Approximate values from a learned model for possibly hypothetical materials (not calculations).

[ML-r²SCAN+rVV10] Fm-3m SnTe(100) on P42/nmc HfO2(001) (remark: this method failed a lab check): ideal work of separation = 0.41 J/m^2